Formula  Space group  Method  cv at 298 K [kJ/(kg K)]
Cs2LiZrW2Cl14  C2/m  ML-r2SCAN+U  0.377
RbNa2FeP2O8  P-3  ML-r2SCAN+U  0.655
ZnGa2SiAs4  I-42m  ML-r2SCAN  0.342
AcCo3C  Pm-3m  ML-r2SCAN  0.272
CuAl5Te8  P-42m  ML-r2SCAN+rVV10  0.267
Rb2S  R-3m  ML-r2SCAN+rVV10  0.357
Mn(H2AsO2)2  R-3  ML-r2SCAN  0.619
Ba3Ti5Be2Ge5Te25  Immm  ML-r2SCAN  0.226
LiBr  Fm-3m  ML-r2SCAN+rVV10  0.541
kesterite Ag2ZnGeSe4  -  ML-r2SCAN  0.284
La3Y6Mg3Sb11Ru2  P63/mmc  ML-r2SCAN+rVV10  0.233
GaCr3TiSe8  R3m  ML-r2SCAN  0.335
CuN  R-3m  ML-r2SCAN+rVV10  0.511
Ag2CdGeTe2Se2  Fmm2  ML-r2SCAN+rVV10  0.236
Sc8Nb3Sb2P6N4  P3m1  ML-r2SCAN  0.437
Al2SeO6  P321  ML-r2SCAN  0.628
Be8BCl3F16  Imm2  ML-r2SCAN  0.961
Ra2Sb2O7  Imma  ML-r2SCAN  0.276
KNaSe  Pnma  ML-r2SCAN+rVV10  0.515
HfZn  Cmcm  ML-r2SCAN  0.196
RbK2ScV2O8  P-3m1  ML-r2SCAN  0.619
Ca2Sb2O7  Imma  ML-r2SCAN  0.479
Mg5In2Bi6  Pbam  ML-r2SCAN+rVV10  0.196
ZnGeF4  P21/c  ML-r2SCAN+U  0.621
AsScSe3  P21/m  ML-r2SCAN+rVV10  0.329
CoNi3  Pm-3m  ML-r2SCAN  0.391
CdZrWO6  P42nm  ML-r2SCAN  0.362
RbMo3W3Br12Cl4  P-1  ML-r2SCAN+U+rVV10  0.268
HoAlTe2  Pm  ML-r2SCAN+rVV10  0.211
CdSe  F-43m  ML-r2SCAN+rVV10  0.252
Na3GeS3  P21/c  ML-r2SCAN+rVV10  0.679
RhBr3  R-3  ML-r2SCAN+U+rVV10  0.274